# Surrogate-model predictions (not calculations)

an ML model of a learned potential run on amorphous 96SiO2–4TiO2 (mol%) finished: density = 2.17 g/cm³